Approximate values from a learned model for possibly hypothetical materials (not first-principles results).

[ML-r²SCAN] Ca6YGe4PdPt8 [C2]: figure of merit ρλ along the optimal transport axis = 22.3 ×10⁻¹⁶ Ω m²
[ML-r²SCAN] Ba4YbFe2Ni2 [P31m]: figure of merit ρλ along the optimal transport axis = 35.0 ×10⁻¹⁶ Ω m²
[ML-r²SCAN] cobalt palladium germanide CoPdGe4 [R-3m]: figure of merit ρλ along the optimal transport axis = 14.8 ×10⁻¹⁶ Ω m²
[ML-r²SCAN] Sr4Ir9Al24 [P-1]: figure of merit ρλ along the optimal transport axis = 18.0 ×10⁻¹⁶ Ω m²
[ML-r²SCAN] cobalt tin arsenide CoSnAs [P21/c]: figure of merit ρλ along the optimal transport axis = 15.6 ×10⁻¹⁶ Ω m²
[ML-r²SCAN] Sr2Pd3AgGa4 [P-4m2]: figure of merit ρλ along the optimal transport axis = 10.9 ×10⁻¹⁶ Ω m²
[ML-r²SCAN] scandium gold germanide Sc2AuGe2 [C2/m]: figure of merit ρλ along the optimal transport axis = 18.5 ×10⁻¹⁶ Ω m²
[ML-r²SCAN] Ca-Mg-Al compound CaMg2Al2 [I4/mmm]: figure of merit ρλ along the optimal transport axis = 12.4 ×10⁻¹⁶ Ω m²
[ML-r²SCAN] uranium nickel phosphide UNi2P2 [P4/nmm]: figure of merit ρλ along the optimal transport axis = 20.9 ×10⁻¹⁶ Ω m²
[ML-r²SCAN] Sc-Ti-Al compound ScTi2Al [P4/mmm]: figure of merit ρλ along the optimal transport axis = 22.1 ×10⁻¹⁶ Ω m²
[ML-r²SCAN] lanthanum manganese cobalt boride LaMn6Co6B6 [R-3m]: figure of merit ρλ along the optimal transport axis = 24.4 ×10⁻¹⁶ Ω m²
[ML-r²SCAN] V-Fe-Ru compound V6Fe5Ru [I422]: figure of merit ρλ along the optimal transport axis = 10.0 ×10⁻¹⁶ Ω m²
[ML-r²SCAN+rVV10] Ba6 F1 N2 [P63/mmc]: figure of merit ρλ along the optimal transport axis = 32.8 ×10⁻¹⁶ Ω m²
[ML-r²SCAN] La2Al2Cu [Cmcm]: figure of merit ρλ along the optimal transport axis = 15.9 ×10⁻¹⁶ Ω m²
[ML-r²SCAN+rVV10] La-Bi-Fe compound La6Bi5Fe [C2/m]: figure of merit ρλ along the optimal transport axis = 60.3 ×10⁻¹⁶ Ω m²
[ML-r²SCAN] SrY2Ni [Cmcm]: figure of merit ρλ along the optimal transport axis = 22.0 ×10⁻¹⁶ Ω m²